BaSn0.75Ge0.25O3/AgNbO3 on SrTiO3(001) | an ML model of a dielectric-dependent hybrid + spin-orbit coupling (remark: this method failed a lab check) | hole barrier from the first layer into the second: -1.15 eV
a-In0.4Sn0.35Si0.22Hf0.03O1.8 | ML-r²SCAN (remark: a learned potential made the glass) | static dielectric constant: 12.8
Sc2AgZn3 (space group Pmm2) | ML-r²SCAN | predicted band gap: 0.00 eV
RuP3O9 (space group P-1), O vacancy | ML-DD-RSH-CAM (remark: further charges may be stable) | transition level above valence band (0/-1): 4.63 eV
1L-BiOBr/As(01-12) | ML-r2SCAN+rVV10 | unrelaxed work of separation: 0.27 J/m²
LuAu2YO4 (space group Pmc21) | ML-r2SCANh (remark: without LO-TO splitting) | top optical phonon: 689 cm-1
Sc2Zn2Ga (space group Cmmm) | ML-r²SCAN | shear modulus: 51 GPa
AgMg(110) on AlF3(10−10) (rhombohedral trifluoride structure) | ML-r2SCAN+rVV10 with HSE06 band edges | electron barrier: 2.34 eV
Be4TiN4 (space group P-1) | ML-r2SCANh | static permittivity: 13.2
BaCoSbO5 (space group C2/c) | ML-r2SCAN+U | energy of formation: -1.96 eV/atom
crystalline IrTiN2/a-ZrO2 interface, with 7 interfacial O atoms per nm² | ML-r²SCAN (remark: a learned potential made the glass) | unrelaxed work of separation: 4.08 J/m²
YTaCrSi2 (space group I4/mmm) | ML-r²SCAN | plasma frequency: 2.61 eV
ordered Ba2.5Sr2.5Bi4As4 (space group P-1) | ML-r²SCAN | mean lattice thermal conductivity with one isotope of each element at 300 K by the Boltzmann equation in r2SCAN: 0.58 W/(m K)
Rh2VSi (111) surface (space group P4/mmm) | ML-r²SCAN | work function: 4.75 eV
ZrPd2B (10-11) surface (space group P6222) | ML-r²SCAN | work function: 3.66 eV
Ge3WS8 (space group P-3m1) | ML-r²SCAN | predicted band gap: 0.00 eV
PbHf0.75Sn0.25O3/KNbO3 on Ba0.5Pb0.5Zr0.5Sn0.5O3(001) | an ML model of a dielectric-dependent hybrid + spin-orbit coupling (remark: this method failed a lab check) | electron barrier from the first layer into the second: -1.26 eV
Ru3Pt/a-HfSiO4 interface, with 2 interfacial O atoms per nm² | ML-r²SCAN (remark: a learned potential made the glass; this method failed a lab check) | effective work function: 5.20 eV
Sc3Ge7 (space group Cmmm) | ML-r²SCAN | plasma frequency: 4.69 eV
a-Ga0.12Si0.06Se0.19S0.63 | an ML model of a learned potential | density: 2.67 g/cm³
Rb2BaUSe4 (space group P2/m) | ML-r2SCAN+rVV10 (remark: without LO-TO splitting) | top optical phonon: 189 cm-1
β-AlIn0.25Ga0.75O3/β-Al0.75In0.5Ga0.75O3 on β-Al0.25Ga1.75O3(001) | an ML model of a dielectric-dependent hybrid + spin-orbit coupling (remark: this method failed a lab check) | electron barrier from the first layer into the second: -0.51 eV
AgAuF4(100) (I4/mcm) grown on BN(0001) (P63/mmc), lattice match 2 | ML-r2SCAN+rVV10 (remark: this method failed a lab check) | work of separation: 0.26 J/m²
Ag2Nb2S5 (space group Pm) | ML-r2SCAN+rVV10 | shear modulus: 21.0 GPa